Properties predicted by machine learning for known or invented materials.

Crystal	Symmetry	Theory	Imaginary part of the interband dielectric function at 1 eV
PdIrFe₂C	P4/mmm	ML-DFT (r2SCAN)	35.1
La8PtGe5	Cmme	ML-DFT (r2SCAN)	28.0
Zr3ScSr	Cmcm	ML-DFT (r2SCAN)	38.1
Cu₅Co₃Ga₅Zn₂Mn₅	F4̄3m	ML-DFT (r2SCAN)	20.7
InNiLa₂	P2₁/m	ML-DFT (r2SCAN)	33.0
CuTi₂Tm₂Si	Cm	ML-r2SCAN+rVV10	35.1
SnMgDy	P6₃mc	ML-DFT (r2SCAN)	21.2
VPd14Ga	P4/mmm	ML-DFT (r2SCAN)	60
PdGa₂ZrHfY	Cm	ML-DFT (r2SCAN)	34.4
Y₆Sb₅Te	C2/m	ML-r2SCAN+rVV10	1.02
In₇Sc	Fm3̄m	ML-DFT (r2SCAN)	74
Ti₄CZn₂P	P6̄2m	ML-DFT (r2SCAN)	31.5
MgCu2In2	Pmmn	ML-DFT (r2SCAN)	20.3
SrCa2Ge	Cmcm	ML-DFT (r2SCAN)	15.0
Ni₂Sc₄Zr₁₂Sr₃	Fmm2	ML-DFT (r2SCAN)	39.9
CrMg₄V₄	Cmmm	ML-DFT (r2SCAN)	38.7
Ca₄TaSc	F4̄3m	ML-DFT (r2SCAN)	32.3
RhCoZr₂	Pmn2₁	ML-DFT (r2SCAN)	40.5
Cu72AuSi23	P-6m2	ML-DFT (r2SCAN)	31.1
GaGeTe₂	Pmn2₁	ML-r2SCAN+rVV10	8.2
BaMg8Ag4	I4/mmm	ML-DFT (r2SCAN)	38.1
CuNiMg	Cmcm	ML-DFT (r2SCAN)	29.2
Zr₂Te₃	R3̄	ML-DFT (r2SCAN)	17.9
RuNiIn₄Mg₄	P6/mmm	ML-DFT (r2SCAN)	42.0
Ru₃Ir₃Tc₆Fe₂V₂	I4/mmm	ML-DFT (r2SCAN)	72
Mg₁₀SrFe	Pmmm	ML-DFT (r2SCAN)	42.7
HfMnCu2Sb4	P4mm	ML-DFT (r2SCAN)	35.6
AlGaRh₂Fe₂Hf₂	P4̄m2	ML-DFT (r2SCAN)	31.8
AuRh₁₅In₁₂Mn₃Sc₃	Pmmn	ML-DFT (r2SCAN)	34.7
Ga₃CuZr₄	Pmm2	ML-DFT (r2SCAN)	28.9
HfZn2Ga7Ag3Ir4	Cmcm	ML-DFT (r2SCAN)	31.7
Al₃ZrHf₃	P6₃/m	ML-DFT (r2SCAN)	38.8